{"formula": "Mo3S4/GaN (000-1)", "xc": "ML-r²SCAN with HSE06 band edges", "remark": "this method failed a lab check", "n-SBH [eV]": 1.74}
{"formula": "intermetallic CuAg5", "sg": "I4/mcm", "xc": "ML-r2SCAN", "formation energy per atom [eV per atom]": 0.06}
{"formula": "Si covered by amorphous Hf0.7Ga0.3O1.85", "xc": "ML-r²SCAN with hybrid band edges", "remark": "a learned potential made the glass; this method failed a lab check", "conduction-band offset ΔE_c (Hf0.7Ga0.3O1.85 relative to Si) [eV]": 1.18}
{"formula": "SnSrSi3O9", "sg": "P-6c2", "xc": "ML-r2SCAN", "hole effective mass m_h* [m_0]": 3.16}
{"formula": "RbSn2Sb2", "sg": "C2/m", "xc": "ML-r²SCAN+rVV10", "plasma frequency ω_p [eV]": 2.31}
{"formula": "IrLaBaH6Te", "sg": "P2/m", "case": "interchange of one Te atom and one La atom, charge: 0", "xc": "ML-r2SCAN", "total energy change on exchanging the positions of two nearby atoms [eV]": 6.22}
{"formula": "ScCrFe2O6(10-14) slab", "sg": "R-3", "xc": "ML-r2SCAN", "E_vac − E_VBM [eV]": 5.31}
{"formula": "Ba3Hf5Zr2N10 (barium hafnium zirconium nitride)", "sg": "R-3m", "case": "(10-17)-oriented surface", "xc": "ML-r2SCAN", "E_surf [J/m^2]": 1.05}